Learned estimates of DFT results for real and hypothetical materials (not simulated directly)

The (100) surface of SrAc6GaAuSe12 (space group P4cc) was studied in ML-r2SCAN, where its ionization energy equals 4.89 eV.
Ir(111) on VC(001) (rock salt structure) was studied in ML-r²SCAN+rVV10 (remark: this method failed a lab check), where its interface separation energy equals 3.33 J m⁻².
Within ML-HSE06, amorphous germanium strontium yttrium oxynitride (Ge0.61Sr0.28Y0.11O1.17N0.33) (remark: a learned potential made the glass) is found to have an estimated band gap including tail states of 3.80 eV.
Within ML-r²SCAN+rVV10, the C2/m Sc2Si2O7(010)/P-3m1 Nd2O3(0001) interface (remark: this method failed a lab check) is found to have a work of separation per unit area of 1.60 J m⁻².
Cd3(BO3)2 (space group P-1, no. 2) was studied in ML-r2SCAN, where its bulk modulus B0 equals 108 GPa.
Within ML-r²SCAN+U, NiTa2F12 (space group P-1, no. 2) is found to have a hole effective mass of 24.4 m_e.
ML HfS2 in contact with Co(0001) was studied in ML-r²SCAN+rVV10 with HSE06 band edges (remark: this method failed a lab check), where its barrier height ΦBn equals 0.30 eV.
Within ML-r2SCAN, RbKNaAs (space group P-3m1, no. 164) is found to have an electronic contribution to the dielectric constant from r2SCAN of 6.15.
amorphous Se0.87Sb0.07Mg0.06 was studied in ML-r²SCAN+D3 (remark: a learned potential made the glass), where its estimated Eg (without band tails) equals 1.41 eV.
the P6_3/mmc Sm(0001)/P6_3/mmc WS2(0001) interface was studied in ML-r²SCAN+rVV10 with HSE06 band edges (remark: this method failed a lab check; 4f levels left out), where its barrier height ΦBn equals 0.53 eV.
Cu2Sr(CrO3)2 (space group R-3m, no. 166) was studied in ML-HSE06, where its estimated band gap Eg equals 2.48 eV.
Within ML-r²SCAN+rVV10, the TlTbS2(02-21) surface (space group R-3m, no. 166) (remark: 4f levels left out) is found to have an ionization energy of 5.01 eV.
Within ML-r2SCAN, Y2PtGa (space group P2_1/m, no. 11) is found to have a bulk modulus B0 of 85 GPa.
Zr5CoSb2 (space group I4/mcm, no. 140) was studied in ML-r2SCAN, where its bulk modulus B0 equals 114 GPa.
Within ML-r²SCAN+rVV10, Be4MoAs2Se4S (space group P-1, no. 2) is found to have a hole effective mass of 0.76 m_e.
Within ML-r2SCAN, a neutral P vacancy (V_P) in BaP (space group P-62m, no. 189) (phosphorus-rich environment) is found to have a defect formation enthalpy ΔHf of 2.11 eV.
RuOsTe4 (space group P2_12_12_1, no. 19) was studied in ML-r2SCAN (remark: without LO-TO splitting), where its maximum zone-center phonon frequency (no LO-TO splitting) equals 244 1/cm.
ML PtSe2 in contact with Rh(111) was studied in ML-r²SCAN+rVV10 with HSE06 band edges (remark: this method failed a lab check), where its barrier height ΦBn equals 1.17 eV.
Within ML-r²SCAN with HSE06 band edges, a Sb vacancy (V_Sb) in Ba2NbSbO6 (space group Pmmn, no. 59) (remark: further charges may be stable) is found to have a (0/+) donor level above the valence band of 0.76 eV.
the UMnPt6(201) surface (space group P4/mmm, no. 123) was studied in ML-RPBE, where its RPBE adsorption energy of H equals -0.36 eV.
Within ML-GW (G0W0@r²SCAN), Na3Si3P5 (space group P-1, no. 2) is found to have an estimated band gap Eg of 2.63 eV.
Within ML-r²SCAN with HSE06 band edges, the Cd2SeTe(001)–ZrNi2Ga interface (remark: this method failed a lab check) is found to have a barrier height ΦBn of -0.13 eV.
Within ML-r²SCAN+rVV10 with HSE06 band edges, P-3m1 MgCl2(0001) on P4/nmm NdOCl(001) (remark: 4f levels left out) is found to have a hole barrier from the film into the substrate of -1.14 eV.
Zr2Ge3Sn (space group Pmma, no. 51) was studied in ML-r2SCAN, where its direction-averaged coefficient of linear thermal expansion (CLTE) at room temperature equals 11.2 ppm/°C.